These calculated values have been blurred a little, so none is exact

crystal; space group; case; theory; remark; result
α-GaN; -; vacancy–hydrogen complex (Vac_Ga–H_i); approximate HSE06 hybrid DFT; -; Eb (Vac_Ga′′ + H_i• → (Vac_Ga-H_i)′, positive if bound) 4 eV
monoclinic Ga2O3; -; lithium–silicon complex (Li_Ga–Si_Ga); approximate HSE06 hybrid DFT; -; Eb (Li_Ga′′ + Si_Ga• → (Li_Ga-Si_Ga)′, positive if bound) 0.84 eV
ZrSiO4; I41/amd; fluorine–vacancy complex (F_O–Vac_Zr); approximate HSE06 hybrid DFT; "the host may rearrange around F_O–v_Zr(+2); a lower state of F_O–v_Zr(+2) may be missing; the host may rearrange around v_Zr(+1); a lower state of v_Zr(+1) may be missing"; Eb (F_O• + Vac_Zr• → (F_O-Vac_Zr)••, positive if bound) 1.11 eV
wurtzite AlN; P63mc; boron–gallium complex (B_Al–Ga_Al); approximate HSE06 hybrid DFT; -; Eb (neutral pair from neutral constituents, positive if bound) 0.11 eV